Compound & Theory & Remark & Interface separation energy [J m-2] \\
\hline
PbI₂(0001) [4H polytype] deposited on Si(111), coincidence cell 2 & ML-r2SCAN+rVV10 & this method failed a lab check & 0.51 \\
ZrTe(10-11) deposited on hexagonal CdSe(10-10) & ML-r2SCAN+rVV10 & this method failed a lab check & 1.46 \\
Al(111) deposited on Ir(100) & ML-r2SCAN+rVV10 & this method failed a lab check & 6.04 \\
Fm-3m LiF(100) on C2/m Al2O3(100), fit 2 & ML-r2SCAN+rVV10 & this method failed a lab check & 0.78 \\
PtO₂(100) deposited on Si(100), coincidence cell 2 & ML-r2SCAN+rVV10 & this method failed a lab check & 4.49 \\
CaS(100) deposited on PtCoO₂(01-12) & ML-r2SCAN+rVV10 & this method failed a lab check & 0.86 \\
ScGe₂(010) deposited on BAs(100), coincidence cell 2 & ML-r2SCAN+rVV10 & this method failed a lab check & 2.22 \\
Ta(110) deposited on V₃B₄(110) & ML-r2SCAN+rVV10 & this method failed a lab check & 5.17 \\